Machine-learning estimates, not calculations

ML-predicted r²SCAN+rVV10 predicts that CaZrO₃(001) [Pnma] with a LaOF(100) [P4/nmm] overlayer has a work of separation W_sep of 1.26 J/m².

ML-predicted r²SCAN+rVV10 predicts that the olivine-type BeAl₂O₄(100)/Re(0001) interface (remark: this method failed a lab check: a work of adhesion's change between two substrates) has a work of separation W_sep of 1.62 J/m².

ML-predicted r²SCAN+rVV10 predicts that ZnS(100) [F4̄3m] with a CaHCl(001) [P4/nmm] overlayer has a work of separation W_sep of 0.47 J/m².

ML-predicted r²SCAN+rVV10 gives CuPd(110) on TiAl-ended Ti3AlN(111) (antiperovskite structure) (remark: this method has passed no lab check, and failed one on pairs that react) a work of separation W_sep of 4.42 J/m².

ML-predicted r²SCAN+rVV10 gives NdZn(111) [Pm3̄m] with a PdCu₃(111) [Pm3̄m] overlayer a work of separation W_sep of 2.86 J/m².

ML-predicted r²SCAN+rVV10 gives LiC(011) [Immm] with an IrSi(011) [Pnma] overlayer (remark: this method failed a lab check: work of separation) a work of separation W_sep of 1.48 J/m².

ML-predicted r²SCAN+rVV10 gives the molybdenum disilicide-type WSi₂(101)/Mg(0001) interface (remark: this method has passed no lab check, and failed one on pairs that react) a work of separation W_sep of 2.09 J/m².

ML-predicted r²SCAN+rVV10 predicts that Pd₃B(001) [Pnma] with a MoN(101̄1) [P6₃mc] overlayer has a work of separation W_sep of 3.24 J/m².

ML-predicted r²SCAN+rVV10 gives the Mo-ended A15-type Mo₃Si(110)/CuAu(101) interface (remark: this method has passed no lab check, and failed one on pairs that react) a work of separation W_sep of 3.42 J/m².

ML-predicted r²SCAN+rVV10 gives Al(111) [Fm3̄m] with a LaRh₂(111) [Fd3̄m] overlayer a work of separation W_sep of 3.71 J/m².

ML-predicted r²SCAN+rVV10 gives P-3m1 Co2AlSi2(01-11) on P4/mbm V3B2(100) a work of separation W_sep of 4.86 J/m².

ML-predicted r²SCAN+rVV10 gives Co₂MnSn(111) [Fm3̄m] with a Sb(0001) [R3̄m] overlayer a work of separation W_sep of 2.25 J/m².

ML-predicted r²SCAN+rVV10 gives TlBr(110) [Pm3̄m] with a Zr₅Ge₃(101̄0) [P6₃/mcm] overlayer (remark: this method failed a lab check: work of separation) a work of separation W_sep of 1.64 J/m².

ML-predicted r²SCAN+rVV10 predicts that Co₂FeAl(110) [Fm3̄m] with a Nb₂C(011) [Pnma] overlayer has a work of separation W_sep of 2.9 J/m².

ML-predicted r²SCAN+rVV10 gives CaMg₂Bi₂(0001) [P3̄m1] with a LuIr₂(111) [Fd3̄m] overlayer (remark: this method failed a lab check: work of separation) a work of separation W_sep of 2.26 J/m².

ML-predicted r²SCAN+rVV10 gives In(001) [I4/mmm] with an AlB₂(0001) [P6/mmm] overlayer a work of separation W_sep of 1.27 J/m².

ML-predicted r²SCAN+rVV10 gives Ca(100) [Fm3̄m] with a VIr₃(111) [Pm3̄m] overlayer a work of separation W_sep of 2.71 J/m².

ML-predicted r²SCAN+rVV10 gives Im-3m W(110) on Fd-3m HfMo2(111) a work of separation W_sep of 6.14 J/m².

ML-predicted r²SCAN+rVV10 predicts that Ag(100) [Fm3̄m] with a Pd(111) [Fm3̄m] overlayer has a work of separation W_sep of 2.93 J/m².

ML-predicted r²SCAN+rVV10 predicts that CaMg₂Bi₂(0001) [P3̄m1] with a NiCl₂(0001) [R3̄m] overlayer has a work of separation W_sep of 0.27 J/m².

ML-predicted r²SCAN+rVV10 predicts that Mo₂GaC(0001) [P6₃/mmc] with a V₃B₄(112) [Immm] overlayer has a work of separation W_sep of 5.58 J/m².

ML-predicted r²SCAN+rVV10 gives Bi₄Te₃(101̄1) [R3̄m] with a NaTmS₂(101̄4) [R3̄m] overlayer a work of separation W_sep of 0.46 J/m².

ML-predicted r²SCAN+rVV10 predicts that CuAlO₂(101̄0) [P6₃/mmc] with a CdGeAs₂(100) [I4̄2d] overlayer has a work of separation W_sep of 0.78 J/m².

ML-predicted r²SCAN+rVV10 gives CdS(110) [F4̄3m] with a Zr₃AlN(001) [Cmcm] overlayer (remark: this method failed a lab check: work of separation) a work of separation W_sep of 2.05 J/m².